formula  symmetry  case  functional  remark  result
CuH<sub>15</sub>C<sub>29</sub>N<sub>5</sub>Cl<sub>8</sub>  C2/m  -  ML-r2SCAN+rVV10  -  effective mass (holes) 6 m_0
Ag(001) on an orthorhombic perovskite-type NaTaO<sub>3</sub>(001) substrate  -  -  ML-r2SCAN+rVV10  this method failed a lab check  interfacial cleavage energy 0.6 J/m^2
a-Ta<sub>44</sub>Ni<sub>19</sub>P<sub>37</sub>  -  -  ML-r2SCAN  a learned potential made the glass  formation energy E<sub>f</sub> -0.5 eV atom⁻¹
P4<sub>2</sub>/mnm Ti<sub>2</sub>N(210)/P-43m Cu<sub>3</sub>VSe<sub>4</sub>(110)  -  -  ML-r2SCAN+rVV10 with HSE06 band edges  this method failed a lab check  electron injection barrier 0.6 eV
Pd3 S4 Th1  Pm-3n  neutral vacant Th site, under thorium-rich conditions  ML-r2SCAN+rVV10  -  formation energy 6.4 eV
BaCuP2  Cmcm  -  ML-r2SCAN+rVV10  -  K<sub>0</sub> 73 GPa
iodine in molybdenum at 550 K  -  -  ML-r2SCAN  -  GB segregation free energy -1.8 eV
Fe2Mo2P3H3F5  C2/c  -  ML-r2SCAN+U and HSE06  -  static dielectric constant ε<sub>0</sub> 10
Pt2 Rb1 S3  R-3m  Cl at the S position  ML-HSE06  further charges may be stable  (1+/0) charge transition level above the VBM 1.2 eV
Cmcm NbB(001)/P-43m Cu<sub>3</sub>NbSe<sub>4</sub>(100)  -  -  ML-r2SCAN+rVV10 with HSE06 band edges  this method failed a lab check  electron injection barrier 0.7 eV
InGaAs<sub>2</sub>(001) covered by HfNi<sub>2</sub>Si<sub>2</sub>  -  -  ML-r2SCAN  -  γ<sub>int</sub> 1.0 J/m^2
Mg2 N3 Nb1  I4/m  -  ML-r2SCAN  -  high-frequency dielectric constant 4.9